At the ML-r²SCAN on a learned potential's paths level, O vacancy diffusion in Bi2O2S (Pnnm, No. 58) (ion charge: -2, path: the easiest) shows a migration barrier of 0.37 eV.
At the ML-r²SCAN on a learned potential's paths level, O migration by the vacancy mechanism in Ra2CuO3 (Immm) (charge: -2, path: the easiest) shows a migration barrier of 1.08 eV.
According to ML-HSE06 on a learned potential's paths, Ca migration by the vacancy mechanism in CaSiN2 (Pna21) (charge: 2, path: the easiest) has a migration barrier of 0.90 eV.
At the ML-HSE06 on a learned potential's paths level, S vacancy diffusion in GeBi2S4 (R-3m, No. 166) (ion charge: -2, path: the easiest) shows a migration barrier of 0.87 eV.